# Values estimated by a neural network for real and hypothetical materials (not simulated directly)

According to ML-r2SCAN+rVV10 with HSE06 band edges, the rhombohedral MgB<sub>9</sub>N(01-15)/monoclinic Ga<sub>2</sub>O<sub>3</sub>(100) interface has a valence offset (film less substrate) of 3.2 eV.
At the ML-r2SCAN+rVV10 with HSE06 band edges level, Fm-3m YN(100) on Fd-3m Ge(110) shows a valence offset (film less substrate) of -1.0 eV.
At the ML-r2SCAN+rVV10 with HSE06 band edges level, P-3m1 Cs2PtC2(10-10) on Pn-3m Ag2O(100) shows a valence offset (film less substrate) of 0.8 eV.
At the ML-r2SCAN+rVV10 with HSE06 band edges level, the orthorhombic Si<sub>2</sub>N<sub>2</sub>O(110)/cubic Ge(100) interface shows a valence offset (film less substrate) of -2.8 eV.